Mg2CdO2(SO4) [P-1, triclinic] by ML-r²SCANh -> total (electronic + ionic) dielectric constant 7
BaFe2S3 [Pm, monoclinic] by ML-r2SCAN meta-GGA -> total (electronic + ionic) dielectric constant 19